Output of a DFT surrogate for possibly hypothetical materials (not simulated directly).

formula, symmetry, system, functional, remark, result
La4RuZn2Sn, "P2/m, no. 10", -, ML-r2SCAN+rVV10, -, C_abs/V of a small sphere in water (400–700 nm) 15.1 μm²/μm³
Mg4MnZnIn3Ru, "P2/c, no. 13", -, ML-r2SCAN meta-GGA, -, highest spin moment in any atom-centred sphere 3.85 μB
Cu3Au7, "C2/m, no. 12", -, ML-r2SCAN meta-GGA, -, imaginary part of the dielectric constant due to interband transitions at 1 eV 7.0
Y3Sc2AlCdTe3S7, "P3, no. 143", -, ML-r2SCAN meta-GGA, -, e⁻ polaron binding energy 54 meV
Al2Si3GeO11, P21/m, at 300 K, ML-r2SCAN meta-GGA, -, thermal-conductivity-weighted median phonon group velocity 4.02 km s⁻¹
Li4MnTlIrPt, "C2/m, no. 12", -, ML-r2SCAN meta-GGA, -, 12 component of the elastic stiffness tensor in Voigt notation 44 GPa
LaCoIrBi2, "I-4m2, no. 119", -, ML-r2SCAN meta-GGA, -, 12 component of the elastic stiffness tensor in Voigt notation 58 GPa
Ba3VPO8, R-3m, -, ML-r2SCAN meta-GGA, -, shear sound velocity 2.55 km s⁻¹
La10Nd4Gd4O27, "P3_112, no. 151", -, ML-r2SCAN meta-GGA, 4f levels left out, predicted direct band gap with SOC 3.86 eV
SrTcO3, "P6_3/mmc, no. 194", at 300 K, ML-r2SCAN meta-GGA, -, percentage contribution of four-phonon processes to the scattering of heat-carrying phonons 17.7
NaICl4, C2/c, -, ML-r2SCAN+rVV10 shifted to the HSE06 gap, -, predicted absorption onset energy minus bandgap 0.114 eV
Ca3P2S8, P-3m1, -, ML-HSE06+D3, -, predicted band gap with SOC 2.76 eV